Neural-network predictions for possibly hypothetical materials (not calculations)

ML-r²SCAN+rVV10 gives a BaNbO$_{3}$(111)/Li$_{2}$AgSb(100) stack (remark: this method failed a lab check) an interfacial work of separation of 1.9 J m⁻².

ML-r²SCAN and r²SCAN+rVV10 predicts that magnesium selenide (R3m) has a total (electronic + ionic) dielectric constant of 7.

ML-HSE06 hybrid DFT gives Cd$_{2}$MgSe$_{3}$ (Imm2) an estimated VBM–CBM gap of 2.1 eV.

ML-r²SCAN+rVV10 predicts that Ra$_{4}$As$_{2}$O (I4mm) has a conduction-band effective mass of 0.24 m0.

ML-HSE06 hybrid DFT predicts that LiW$_{3}$O$_{9}$F (Cc) has an estimated VBM–CBM gap of 3.9 eV.

ML-r2SCAN meta-GGA gives Fe$_{9}$Ge (201) (C2/m) a WF of 4.1 eV.

ML-r²SCAN with HSE06 band edges predicts that Cl on S's site in Ag3PS4 (Pmn21) (in the growth that favours it most) (remark: further charges may be stable) has a formation energy (E$_{F}$ = E$_{g}$/2) of 1.1 eV.

ML-HSE06 hybrid DFT predicts that RbNdS$_{2}$ (0001) (R-3m) (from the bulk band edges) (remark: 4f levels left out) has an ionization potential of 2.4 eV.

ML-HSE06 hybrid DFT predicts that the (10-1) surface of Fe2O(SeO4)2 (C2/m) (from the bulk band edges) has an ionization potential of 8.9 eV.

ML-r2SCAN meta-GGA gives a largely disordered ScTa/a-HfO$_{2}$ stack, interfacial oxygen 4.5 nm⁻² (remark: a learned potential made the glass) a work of separation W$_{sep}$ without relaxation of 4.0 J m⁻².

ML-RPBE predicts that ScHfN$_{2}$ (0001) (R-3m) has a RPBE adsorption energy of H of -1.1 eV.

ML-r2SCAN meta-GGA predicts that largely disordered PbTi on amorphous Al2O3 with 2 O/nm² between them (remark: a learned potential made the glass) has a work of separation W$_{sep}$ without relaxation of 1.9 J m⁻².